LiInPtSiO6 [Cm] was studied in ML-GGA-PBEsol, where its static ε_r equals 11.2. Si incorporated on the Al sublattice in ordered RbAl0.5In0.5AgBS4 [Ima2] was studied in ML-HSE (remark: further charges may be stable), where its charge-state transition level (0/+) referenced to the VBM equals 2.25 eV. amorphous antimony-tellurium-sulfur (18 at.% Sb, 60 at.% Te and 22 at.% S) was studied in ML-HSE (remark: a learned potential made the glass), where its estimated bandgap energy with band tails omitted equals 1.25 eV. TcMnSb2O10 [R3m] was studied in ML-r²SCAN, where its high-frequency relative permittivity equals 4.95. Within ML-r²SCAN, Tl6TeO6 [R-3] is found to have a ΔE_f of -0.90 eV per atom. Within ML-r²SCAN+rVV10, a ScAs(100) [Fm-3m]/ZnS(110) [F-43m] junction (remark: this method failed a lab check) is found to have a work of separation W_sep of 0.52 J/m2. the amorphous SiO2/HfO2 interface modified by a layer of rubidium oxide was studied in ML-r²SCAN (remark: a learned potential made the glass; this method failed a lab check; the HfO2 is largely crystalline), where its V_t shift equals -2.192 V. Within ML-HSE06 + spin-orbit coupling, Cd0.125Zn0.875O/AlN on GaN(0001) (remark: this method failed a lab check) is found to have a ΔE_v (Cd0.125Zn0.875O relative to AlN) of 0.69 eV. Within ML-r²SCAN+rVV10, Ga2WN4 [Fd-3m] is found to have an estimated band gap E_g of 2.07 eV. Within ML-r²SCAN, the Cr3Zr/amorphous Al2O3 interface (remark: a learned potential made the glass) is found to have an unrelaxed W_ad of 2.98 J/m2. Within ML-r²SCAN+D3, amorphous germanium-silicon-tellurium-selenium (14 at.% Ge, 18 at.% Si, 22 at.% Te and 46 at.% Se) (remark: a learned potential made the glass) is found to have a per-atom formation energy of -0.20 eV per atom. SnSc2(111) surface [Aea2] was studied in ML-r²SCAN, where its surface energy equals 1.16 J/m2. Within ML-r²SCAN with HSE06 band edges, F incorporated on the O sublattice in GeO2 [P4_2/mnm] (remark: further charges may be stable) is found to have a charge-state transition level (0/+) referenced to the VBM of 3.73 eV. ordered ZnSb0.5As0.5 [P2_12_12_1] (calculated at 300 K) was studied in ML-r²SCAN, where its monoisotopic lattice thermal conductivity equals 2.07 W/m·K. SnAl7Sc2Cr8 [P4/nmm] was studied in ML-r²SCAN, where its ΔE_f equals -0.21 eV per atom. Within ML-HSE, Sn2Ga2CuAgSe2 [C2] is found to have an estimated band gap E_g of 0.08 eV.